Surrogate-model predictions

compound; space group; system; functional; remark; (0/-1) level measured from the valence band maximum [eV]
4H-SiC; P63mc; B on Si's site next to Pt on C's site; ML-HSE06; shallow levels aren't counted; 2.1